Neural-network predictions for real and hypothetical materials (not simulated directly).

Calculations on GdCuGe in Pnma, orthorhombic with ML-DFT (r2SCAN) yield a plasma frequency of 2.0 eV.
With ML-DFT (r2SCAN), we obtain for Ba3Y7Al7Ga2Cu11 in P-4m2, tetragonal a plasma frequency of 2.8 eV.
With ML-DFT (r2SCAN), we obtain for MnCo2ZnC in P4/mmm, tetragonal a plasma frequency of 3.0 eV.
With ML-DFT (r2SCAN), we obtain for Sc9Se2 in Cmc21 a plasma frequency of 1.2 eV.
With ML-r²SCAN, from the Fermi surface, we obtain for Pd3Sn4 in C2/m, monoclinic a mean plasma frequency of 5.3 eV.
Calculations on InAgPt in Fm-3m with ML-DFT (r2SCAN) yield a plasma frequency of 7.7 eV.
With ML-DFT (r2SCAN), we obtain for Li7Ta7Nb14Zn3Ir2 in P-4m2, tetragonal a plasma frequency of 3.4 eV.
With ML-DFT (r2SCAN), we obtain for Hf9Zr6Sc15Fe2Ru3Rh10 in Pmm2, orthorhombic a plasma frequency of 2.2 eV.